{"formula": "two-layer Mg2La2Te5 slab", "xc": "ML-r²SCAN+rVV10", "remark": "this method failed a lab check", "reversible work of separation per unit interface area [J/m²]": 0.302}